# Approximate values from a learned model

Q: What does ML-r2SCAN+rVV10 give for Fd-3m C(100) on C2/m CuAl(001) (remark: this method failed a lab check)?
A: The ideal work of separation is 4.10 J/m2.

Q: What does ML-r2SCAN with HSE06 band edges give for platinum substituting for selenium in tetragonal ThOSe (space group P4/nmm) (remark: further charges may be stable)?
A: The (+1/0) donor level above the valence band is 0.51 eV.

Q: What does ML-r2SCAN give for tetragonal RbPt2Zr2 (space group I4/mmm)?
A: The estimated bandgap is 0.00 eV.

Q: What does ML-HSE06 + spin-orbit coupling give for the In0.1875Ga0.8125As0.5P0.5–Al0.1875Ga0.8125As0.875P0.125 heterointerface on GaAs(001) (remark: this method failed a lab check)?
A: The valence band step from Al0.1875Ga0.8125As0.875P0.125 to In0.1875Ga0.8125As0.5P0.5 is -0.05 eV.

Task: estimate the ML-r2SCAN+rVV10 result for Pb(001) on Ta2O5(111) (B-type pentoxide structure) (remark: this method failed a lab check).
Answer: ideal work of separation 0.36 J/m2

Q: What does ML-r2SCAN give for a dilute Mo solute in Hf (space group P63/mmc)?
A: The solution enthalpy referenced to the pure solute element is 1.16 eV.

Q: What does ML-r2SCAN with HSE06 band edges give for antimony substituting for germanium in cubic ScAuGe (space group F-43m) (remark: further charges may be stable)?
A: The (+1/0) donor level above the valence band is 0.49 eV.

Task: estimate the ML-r2SCAN+rVV10 result for melt-quenched amorphous Ta0.63Ge0.37O2.31 (remark: a learned potential made the glass).
Answer: density (d) 6.23 g/cc

Task: estimate the ML-r2SCAN result for a-Al0.77Fe0.14Mo0.09 (remark: a learned potential made the glass; the modulus is about 15% above a fully relaxed glass's).
Answer: Young modulus 121 GPa

Task: estimate the ML-HSE06 result for Li4Cr3VO8 (space group P2/m).
Answer: estimated bandgap 2.94 eV

Q: What does ML-r2SCAN+D4 give for SiVS3 (space group P3m1)?
A: The bulk modulus B is 37.2 GPa.

Q: What does ML-r2SCAN give for melt-quenched amorphous Si0.6Ge0.4O2 (remark: a learned potential made the glass)?
A: The zero-frequency dielectric constant is 4.42.